ML estimates for materials that may not exist (not simulated directly):

When the (010) surface of Ag2CoSnSe4 (space group Pmn21) is calculated with ML-r2SCAN, the ionization energy is 5.23 eV. We ran ML-r2SCAN on Ga$_2$AsSb(110) contacted by Ti$_5$Ge$_3$ and found that its interface energy is 0.70 J/m². When NiAl(110) on a C-ended Ti$_3$AlC(001) substrate is calculated with ML-r2SCAN+rVV10 (remark: this method failed a lab check), the work of separation is 3.04 J/m². When Hf$_\text{Te}$ in cadmium telluride (CdTe) (space group P6$_3$mc, no. 186) is calculated with ML-r2SCAN+rVV10 with HSE06 band edges (remark: further charges may be stable), the transition level above valence band (0/-1) is 1.18 eV. We ran ML-r2SCAN+rVV10 on CeLiKTe$_3$ (space group P2$_1$/m, no. 11) and found that its hole mass is 2.62 m_e. When a (10$\bar{1}$1)-oriented BiRh$_3$Ti$_2$ surface (space group P6$_3$/mmc, no. 194) is calculated with ML-r2SCAN, the work function is 3.99 eV. We ran ML-r2SCAN on amorphous Ta85Al15 oxynitride with 19% N (remark: a learned potential made the glass) and found that its formation energy is -2.49 eV/atom. We ran ML-r2SCAN+rVV10 on InZn$_8$K$_{11}$F$_{28}$ (space group C2/m, no. 12) and found that its mean electron mass is 0.83 m_e. We ran ML-r2SCAN+rVV10 on Pt(110)/1L HfSe$_2$ and found that its unrelaxed work of separation is 1.48 J/m². We ran ML-r2SCAN+rVV10 on a-SiO$_2$–Bi$_2$O$_3$–BaO (77.8 mol% SiO$_2$, 8.1 mol% Bi$_2$O$_3$, 14.1 mol% BaO) (remark: a learned potential made the glass) and found that its formation energy is -2.84 eV/atom. When TmScB$_2$O$_6$ (space group C2, no. 5) is calculated with ML-r2SCAN, the shear modulus is 59 GPa. We ran ML-RPBE on a (130)-oriented Y$_4$HfN$_6$ surface (space group Cmcm, no. 63) and found that its adsorption energy of H by RPBE is -1.22 eV. We ran ML-r2SCAN on Er$_4$AsS$_2$ (space group C2/m, no. 12) (remark: 4f levels left out) and found that its predicted band gap is 0.00 eV. When Cs(110) (Im$\bar{3}$m) on ZnAs$_2$(100) (P2$_1$/c) is calculated with ML-r2SCAN+rVV10 with HSE06 band edges (remark: this method failed a lab check), the electron barrier is 0.28 eV. We ran ML-r2SCAN with HSE06 band edges on F-terminated diamond(110) contacted by Ta$_3$B$_4$ (remark: this method failed a lab check) and found that its electron barrier is 1.07 eV. When SnZr$_3$N$_3$ (space group I$\bar{4}$3m, no. 217) is calculated with ML-r2SCAN, the bulk modulus is 167 GPa. We ran ML-r2SCAN on TcReCo$_3$BeTi$_4$ (space group P2$_1$2$_1$2$_1$, no. 19) and found that its shear modulus is 91 GPa. When amorphous Mg70Al30 oxide is calculated with ML-r2SCAN (remark: a learned potential made the glass), the predicted gap with tail states is 3.48 eV. We ran an ML model of a learned potential on a-SrO–SiO$_2$–La$_2$O$_3$ (55.3 mol% SrO, 38.3 mol% SiO$_2$, 6.4 mol% La$_2$O$_3$) and found that its density is 4.13 g/cm³. When LiSr3AlSb2Se2 (space group P2/m) is calculated with ML-r2SCAN, the shear modulus is 27.8 GPa. When Sc2AlRu3 (space group P4/mmm) is calculated with ML-r2SCAN, the energy of formation is -0.57 eV/atom. When a GaS(0001) (P6$_3$/mmc)/TiGe$_2$(111) (Fm$\bar{3}$m) junction is calculated with ML-r2SCAN+rVV10 (remark: this method failed a lab check), the work of separation is 0.34 J/m². When Va$_\text{P}$ in P$_2$Se$_9$ (space group P$\bar{1}$, no. 2) is calculated with ML-HSE06 (remark: further charges may be stable), the transition level above valence band (0/-1) is 1.03 eV. We ran ML-HSE06 on silver hexafluorotitanate (Ag$_2$TiF$_6$) (space group P4$_2$/mnm, no. 136) and found that its electronic permittivity is 2.57. When amorphous As6Si9S69Te16 is calculated with ML-r2SCAN+D3 (remark: a learned potential made the glass), the formation energy is -0.11 eV/atom. We ran ML-HSEsol on lutetium pyrogermanate (Lu$_2$Ge$_2$O$_7$) (space group P$\bar{1}$, no. 2) and found that its energy of formation is -2.72 eV/atom. We ran ML-r2SCAN on amorphous S66La26Ti8 oxynitride with 7% N (remark: a learned potential made the glass) and found that its formation energy is -2.49 eV/atom. We ran ML-r2SCAN+rVV10 with HSE06 band edges on Se$_\text{Te}$ in gallium telluride (GaTe) (space group R3m, no. 160) (in the growth that favours it most) (remark: further charges may be stable) and found that its formation energy with Fermi level in mid gap is 0.08 eV. We ran ML-DD-RSH-CAM on N$_\text{C}$ in C$_{10}$H$_{16}$N$_2$O$_4$ (space group P2$_1$/c, no. 14) (remark: further charges may be stable) and found that its transition level above valence band (+1/0) is 2.53 eV. When a (0001)-oriented Mo$_3$Li$_2$Se$_4$ surface (space group R3m, no. 160) (from the bulk band edges) is calculated with ML-r2SCAN, the ionization energy is 3.56 eV. When a Ta$_3$Al$_2$C(100) (P4$_1$32)/BaMg$_2$As$_2$(0001) (P$\bar{3}$m1) junction is calculated with ML-r2SCAN+rVV10 (remark: this method failed a lab check), the work of separation is 2.03 J/m². We ran ML-r2SCAN+rVV10 on a RuAs$_2$(010) (Pnnm)/ZnRh$_2$O$_4$(111) (Fd$\bar{3}$m) junction (remark: this method failed a lab check) and found that its work of separation is 1.70 J/m².